Estimated by a model fitted to DFT

## monoclinic HfO2 in P21/c, complex of boron substituting for hafnium and lithium in place of one hafnium atom
ML-predicted HSE06 results
remark: shallow levels aren't counted
+1/0 level, VBM-referenced: 0.69 eV

## HfZrO4 in Pc, substitutional K on the Zr sublattice next to a C interstitial, an ordered alloy
surrogate HSE06 results
remark: shallow levels aren't counted
+3/+1 level relative to the VBM: 0.99 eV